Estimates from a network trained on simulations for possibly hypothetical materials

With ML-r2SCAN with HSE06 band edges, we obtain for interstitial H in Zn4O(AsO4)2 [P21/c] (remark: further charges may be stable) a transition level ε(+1/0) measured down from the CBM of 0.03 eV.

With ML-DD-RSH-CAM, we obtain for Zr incorporated on the Y sublattice in yttrium silver magnesium fluoride (YAgMgF6) [P42nm, No. 102] (remark: further charges may be stable) a transition level ε(+1/0) measured down from the CBM of 1.64 eV.